Estimated by a model fitted to DFT

compound; theory; remark; work of interfacial separation [J m⁻²]
Fm-3m YH2(110) on Ibam Ba2ZnSb2(010); surrogate r²SCAN+rVV10; this method failed a lab check: work of separation; 0.83
Ru(0001)/TiSi₂(021) (Cmcm); surrogate r²SCAN+rVV10; -; 4.28
Zr₃O(101̄1)/RbLuSe₂(101̄4); surrogate r²SCAN+rVV10; this method failed a lab check: work of separation; 0.87
Fd-3m YPt2(111) on P63/mmc SrIn2P2(0001); surrogate r²SCAN+rVV10; this method failed a lab check: work of separation; 2.51
Mg₄Ta₂O₉(0001)/BaAgP(0001); surrogate r²SCAN+rVV10; -; 0.97
BaSnO₃(110)/SrHfO₃(001); surrogate r²SCAN+rVV10; -; 3.36
V₃Sb(111)/NiTe₂(0001); surrogate r²SCAN+rVV10; -; 2.72
WC(101̄0)/Hf₃Si₂(100); surrogate r²SCAN+rVV10; -; 4.33